O2 Rb1 Sc1 [I-42d], (211) surface; ML-r2SCAN+rVV10; surface energy: 1.2 J/m2
cubic ZrW₂(111)/cubic RuTe₂(111); ML-r2SCAN+rVV10 with HSE06 band edges (remark: this method failed a lab check); electron barrier: -0.4 eV
YWGe glass (atomic ratio Y:W:Ge = 40:17:43); ML-DFT (r2SCAN) (remark: a learned potential made the glass); density: 7.1 g/cm³
Mo1 O6 Sc2 [Cm]; ML-evGW0; predicted band gap: 4.5 eV
GeAsSeS glass (atomic ratio Ge:As:Se:S = 36:24:36:4); ML-DFT (r2SCAN) (remark: a learned potential made the glass); static dielectric constant: 16
In6 S16 Sc8 Se5 [Cc], temp. 300 K; ML-DFT (r2SCAN); isotopically pure lattice thermal conductivity: 1.6 W/(m K)
face-centered cubic gold, Nb at infinite dilution; ML-DFT (r2SCAN); heat of solution from its element: 0.1 eV
B1 Mn3 Si2 Zr3 [P-62m]; ML-DFT (r2SCAN); predicted band gap: 0.0 eV